Formula; Symmetry; System; Method; Specific surface energy [J m-2]
NaNO2 (sodium nitrite); Imm2, #44; (132) surface plane; ML-r2SCAN; 0.22